Values estimated by a neural network for real and hypothetical materials (not calculations)

Task: estimate the ML-r²SCAN+U result for the (001) surface of GdErCoTe2S2O14 (P-1) (from the bulk band edges) (remark: 4f levels left out).
Answer: ionization potential 6.95 eV

Task: estimate the ML-r²SCAN+rVV10 result for Cl5H11N2ReSi10 (P21/m, #11).
Answer: predicted band gap 1.51 eV